Estimates, from a fitted model

For each compound: ML-estimated Young's modulus [GPa]; ML-estimated volume per atom [Å³]; ML-estimated volume modulus [gigapascals]; ML-estimated thermal conductivity λ [W/(m K)]
Ta5LuO14, 159, 12.14, 195, 2.53
DyReB4, 421, 10.32, 244, 18.6
Hf0.1Ti0.9, 120, 18.08, 103, 16.3
CrGe0.9Pd0.1, 189, 13.94, 127, 2.33
CdPr2Si2, 121, 23.6, 76, 10.3
Ni5Zn8, 148, 12.70, 124, 85
Hf0.25ZrTi0.75CN, 439, 11.51, 246, 29.0
Ni2Nb, 216, 13.07, 202, 49.5
MoMg3N4, 154, 12.77, 116, 11.3
Ag2S0.89Se0.11, 28.6, 19.35, 60, 0.270
Nb7Ni6 mu phase, 238, 14.34, 210, 14.2
NbC0.783O0.087, 379, 11.81, 272, 22.0
Fe4Al12La5Ni5Si6, 170, 16.89, 109, 8.0
Ni24K4, 143, 13.66, 115, 39.6
NiC (nickel monocarbide), 240, 8.58, 222, 32.5
HfNTaTiZrC5, 466, 10.85, 260, 16.9
Co3.5Ge0.5N0.95, 204, 10.39, 220, 2.85
Pm-3n Ru3Si, 310, 13.19, 277, 17.7